Tl2TiTe3 in P2_1/m, No. 11 by ML-r²SCAN+rVV10 and r²SCAN → dimensionless Fröhlich coupling strength for electrons 1.17
KTeAs in P6_3mc, No. 186 by ML-r²SCAN+rVV10 and r²SCAN → dimensionless Fröhlich coupling strength for electrons 0.67
Co2P3W2O15 in P-31m, No. 162 by ML-r2SCAN → dimensionless Fröhlich coupling strength for electrons 3.9
Mg2HgBe2Te5 in I-4m2, No. 119 by ML-r²SCAN+rVV10 and r²SCAN → dimensionless Fröhlich coupling strength for electrons 0.59
MgZnMo2O8 in P2/c by ML-r2SCAN → dimensionless Fröhlich coupling strength for electrons 3.68
ScAl3(BO3)4 in R32, No. 155 by ML-r2SCAN → dimensionless Fröhlich coupling strength for electrons 7.9
Mg2ZnBeTe4 in Pmn2_1, No. 31 by ML-r²SCAN+rVV10 and r²SCAN → dimensionless Fröhlich coupling strength for electrons 0.55
Ba3Y6Te4Se8 in P-31m, No. 162 by ML-r²SCAN+rVV10 and r²SCAN → dimensionless Fröhlich coupling strength for electrons 1.74
gallium germanium telluride in R-3m, No. 166 by ML-r²SCAN+rVV10 and r²SCAN → dimensionless Fröhlich coupling strength for electrons 0.089
Ra4Ta2WO12 in R3m, No. 160 by ML-r2SCAN → dimensionless Fröhlich coupling strength for electrons 3.68
Lu4O4Se3 in Amm2, No. 38 by ML-r2SCAN → dimensionless Fröhlich coupling strength for electrons 1.24
Ca3ScAlSiS8 in P2_1/m, No. 11 by ML-r2SCAN → dimensionless Fröhlich coupling strength for electrons 2.61